Rough figures, taken from calculations and perturbed at random

Compound; Case; Theory; Pair binding energy at total charge +1 [eV]
m-HfO2; nearest-neighbour pair of substitutional Ba on the Hf site and a single W atom replacing Hf; approximate HSE06; 1.26